Machine-learning estimates, not calculations

* SrPd2(111) on ScPt3(100): ML-r2SCAN+rVV10 work of separation 2.7 J/m²
* ZrIr3(100) on Pt2Si3(10-10): ML-r2SCAN+rVV10 work of separation 4.7 J/m²
* Nb3B4(001) on Ti5Si4(001): ML-r2SCAN+rVV10 work of separation 4.3 J/m²
* ScPt(110) on Cu3Al(001): ML-r2SCAN+rVV10 work of separation 2.7 J/m²
* TmMg(110) on TiO2(101) [I4_1/amd]: ML-r2SCAN+rVV10 (remark: this method failed a lab check: work of separation) work of separation 2.7 J/m²
* NiB(111) on AlF3(01-12): ML-r2SCAN+rVV10 (remark: this method failed a lab check: work of separation) work of separation 0.2 J/m²
* Fm-3m InTe(100) on I-42d ZnSnSb2(110): ML-r2SCAN+rVV10 (remark: this method failed a lab check: work of separation) work of separation 0.6 J/m²
* Pd13Te3(100) on ZrIr3(100): ML-r2SCAN+rVV10 work of separation 4.1 J/m²
* Ru(0001) on LaCuOS(102): ML-r2SCAN+rVV10 (remark: this method failed a lab check: work of separation) work of separation 1.7 J/m²
* NbPd3(112) on CdCl2(0001): ML-r2SCAN+rVV10 (remark: this method failed a lab check: work of separation) work of separation 0.5 J/m²
* LaFeO3(100) on ZnSe(110): ML-r2SCAN+rVV10 work of separation 1.2 J/m²
* Cr2AlC(0001) on NbPd3(101): ML-r2SCAN+rVV10 work of separation 4.9 J/m²
* Fm-3m Fe3Si(111) on Pm-3m NbRh3(111): ML-r2SCAN+rVV10 work of separation 4.3 J/m²
* P42/mnm CrO2(101) on Fd-3m HfW2(100): ML-r2SCAN+rVV10 work of separation 4.3 J/m²
* Re(10-10) on La4O4Se3(100): ML-r2SCAN+rVV10 (remark: this method failed a lab check: work of separation) work of separation 1.3 J/m²
* Pbcn Mo2C(010) on Cmcm Zr3AlN(010): ML-r2SCAN+rVV10 work of separation 4.3 J/m²
* Pnma TiSi(110) on P21/c TaON(100): ML-r2SCAN+rVV10 (remark: this method failed a lab check: work of separation) work of separation 1.6 J/m²
* YP(100) on Ni3Sn4(001): ML-r2SCAN+rVV10 work of separation 1.3 J/m²
* Rh(111) on B-ended MgB2(0001) (aluminium diboride structure): ML-r2SCAN+rVV10 (remark: this method has passed no lab check, and failed one on pairs that react) work of separation 5.4 J/m²
* RuB2(001) on HfSiO4(110): ML-r2SCAN+rVV10 (remark: this method failed a lab check: work of separation) work of separation 1.5 J/m²
* HoHg(111) on YZn(100): ML-r2SCAN+rVV10 work of separation 2.5 J/m²
* I4/mcm CuAl2(110) on P63/mmc Tb(0001): ML-r2SCAN+rVV10 work of separation 3.1 J/m²
* BaPd(010) on InP(110): ML-r2SCAN+rVV10 (remark: this method failed a lab check: work of separation) work of separation 1.1 J/m²
* AuSn(10-10) on SnO(001): ML-r2SCAN+rVV10 (remark: this method failed a lab check: work of separation) work of separation 0.4 J/m²
* IrGe(101) on WB(001): ML-r2SCAN+rVV10 work of separation 3.6 J/m²
* Bi2Se3(0001) on Ge2Sb2Te5(0001): ML-r2SCAN+rVV10 work of separation 0.3 J/m²
* ThRh3(110) on zinc-blende BN(110): ML-r2SCAN+rVV10 (remark: this method failed a lab check: work of separation) work of separation 2.3 J/m²
* Fm-3m Pd(100) on P63/mcm Hf5Ge3(10-11): ML-r2SCAN+rVV10 work of separation 4.7 J/m²
* CuAu(101) on YF3(111) (β-YF3 structure): ML-r2SCAN+rVV10 (remark: this method failed a lab check: a work of adhesion's change between two substrates) work of separation 0.5 J/m²
* LaGa2(0001) on Sb2S3(100): ML-r2SCAN+rVV10 (remark: this method failed a lab check: work of separation) work of separation 2.4 J/m²
* Pm-3n Nb3Pt(110) on I4/mmm In(110): ML-r2SCAN+rVV10 work of separation 3 J/m²
* I41md TaAs(103) on Pm-3n V3Ge(100): ML-r2SCAN+rVV10 work of separation 3 J/m²